crystal; symmetry; method; mean sound speed [km s⁻¹]
ordered Al0.25Ga0.75Co; P4/mmm; ML-r2SCAN meta-GGA; 3.9
Dy2Ni2Al; P42/mnm; ML-r2SCAN meta-GGA; 2.4